Within ML-r2SCAN+rVV10, amorphous Mo49Ga35W16 oxide (remark: a learned potential made the glass) is found to have a mass density (ρ) of 4.77 g cm⁻³. Within ML-r2SCAN, Fe-Co-Mo metallic glass (27 at.% Co and 20 at.% Mo, balance Fe) (remark: a learned potential made the glass) is found to have a mass density (ρ) of 8.64 g cm⁻³. Within ML-r2SCAN+rVV10, amorphous Hf56Si24Ti20 oxide (remark: a learned potential made the glass) is found to have a mass density (ρ) of 6.60 g cm⁻³. a-Ge-Te-Se-Ga (22 at.% Te, 18 at.% Se and 4 at.% Ga, balance Ge) was studied in ML-r2SCAN+rVV10 (remark: a learned potential made the glass), where its mass density (ρ) equals 5.21 g cm⁻³. a-S-Te-Ge (22 at.% Te and 21 at.% Ge, balance S) was studied in ML-r2SCAN+rVV10 (remark: a learned potential made the glass), where its mass density (ρ) equals 3.42 g cm⁻³. Within ML-r2SCAN+rVV10, a-Zn-Hf-O (cation ratio Zn:Hf = 81:19) (remark: a learned potential made the glass) is found to have a mass density (ρ) of 6.55 g cm⁻³. amorphous In48Zn42Sn10 oxide was studied in ML-r2SCAN+rVV10 (remark: a learned potential made the glass), where its mass density (ρ) equals 6.44 g cm⁻³. a-B-Si-O (cation ratio B:Si = 63:37) was studied in ML-r2SCAN+rVV10 (remark: a learned potential made the glass), where its mass density (ρ) equals 2.05 g cm⁻³.